ML estimates for possibly hypothetical materials (not first-principles results)

ML-r2SCAN+rVV10 gives a hexagonal TaB₂ (101̄1)/monoclinic TaAs₂ (201̄) junction (remark: this method failed a lab check) a work of separation of 1.93 J/m². ML-r2SCAN+rVV10 predicts that Pnma PtGe(001) on Amm2 BaTiO3(010) (remark: this method failed a lab check) has a work of separation of 1.03 J/m². ML-r2SCAN+rVV10 predicts that a SiC (110) [F4̄3m]/orthorhombic CaSO₄ (100) junction (remark: this method failed a lab check) has a work of separation of 0.75 J/m². ML-r2SCAN+rVV10 gives Pnma TiSi(210) on Im-3m W(100), fit 3 (remark: this method failed a lab check) a work of separation of 4.47 J/m². ML-r2SCAN+rVV10 gives R-3m CdCl2(0001) on R-3m RbYS2(0001), fit 2 (remark: this method failed a lab check) a work of separation of 0.19 J/m². ML-r2SCAN+rVV10 gives a cubic Rb₂O (111)/orthorhombic AlInN₂ (010) [wurtzite (10-10)] junction (remark: this method failed a lab check) a work of separation of 0.65 J/m². ML-r2SCAN+rVV10 predicts that a rock-salt TbAs (100)/cubic RuSi (100) junction (remark: this method failed a lab check) has a work of separation of 2.16 J/m². ML-r2SCAN+rVV10 predicts that a fcc Ac (111)/half-Heusler DyNiSb (110) junction (remark: this method failed a lab check) has a work of separation of 1.81 J/m². ML-r2SCAN+rVV10 gives a pyrochlore La₂Zr₂O₇ (110)/rhombohedral BaSiF₆ (112̄0) junction (remark: this method failed a lab check) a work of separation of 0.48 J/m². ML-r2SCAN+rVV10 gives a cubic ScAs (100)/hexagonal NiSb (101̄0) junction (remark: this method failed a lab check) a work of separation of 0.73 J/m². ML-r2SCAN+rVV10 predicts that a trigonal HfS₂ (0001)/cubic GeTe (111) junction (remark: this method failed a lab check) has a work of separation of 0.26 J/m². ML-r2SCAN+rVV10 gives a cubic AgCl (100)/cubic GaP (111)B junction (remark: this method failed a lab check) a work of separation of 1.00 J/m².